# ML estimates (not first-principles results)

[an ML model of a dielectric-dependent hybrid + spin-orbit coupling] LaIn0.25Lu0.75O3/YGa0.25Lu0.75O3 heterojunction grown on BaHf0.25Ge0.75O3(001) (remark: this method failed a lab check): CBO (YGa0.25Lu0.75O3 − LaIn0.25Lu0.75O3) = -0.2 eV
[an ML model of a dielectric-dependent hybrid + spin-orbit coupling] PbZr0.25Ti0.75O3/LaScO3 on YLuO3(001) (remark: this method failed a lab check): CBO (LaScO3 − PbZr0.25Ti0.75O3) = 2.8 eV